Estimated by a model fitted to DFT

formula; functional; interface separation energy [J/m²]
C2/m Pt3Si(11-1) on Fm-3m Ir(111); ML-r2SCAN+rVV10; 4.1